bilayer Li2Pt(OH)6
functional: ML-r2SCAN+rVV10
remark: this method failed a lab check
work of separation: 0.720 J/m²

stack of two Ta2S3 monolayers
functional: ML-r2SCAN+rVV10
remark: this method failed a lab check
work of separation: 0.368 J/m²

stack of two Au2SiAsTe2 monolayers
functional: ML-r2SCAN+rVV10
remark: this method failed a lab check
work of separation: 0.346 J/m²

stack of two EuAg2Cl6 monolayers
functional: ML-r2SCAN+rVV10
remark: this method failed a lab check
work of separation: 0.279 J/m²

stack of two ReCu2Se4 monolayers
functional: ML-r2SCAN+rVV10
remark: this method failed a lab check
work of separation: 0.339 J/m²

stack of two Ni2SbS2 monolayers
functional: ML-r2SCAN+rVV10
remark: this method failed a lab check
work of separation: 0.500 J/m²

stack of two ZrTe2 monolayers
functional: ML-r2SCAN+rVV10
remark: this method failed a lab check
work of separation: 0.323 J/m²

stack of two CrSe monolayers
functional: ML-r2SCAN+rVV10
remark: this method failed a lab check
work of separation: 0.410 J/m²

stack of two ScAsSe4 monolayers
functional: ML-r2SCAN+rVV10
remark: this method failed a lab check
work of separation: 0.272 J/m²

stack of two In2Se5 monolayers
functional: ML-r2SCAN+rVV10
remark: this method failed a lab check
work of separation: 0.317 J/m²

stack of two NbMnS4 monolayers
functional: ML-r2SCAN+rVV10
remark: this method failed a lab check
work of separation: 0.342 J/m²

stack of two Mn3Te4 monolayers
functional: ML-r2SCAN+rVV10
remark: this method failed a lab check
work of separation: 0.505 J/m²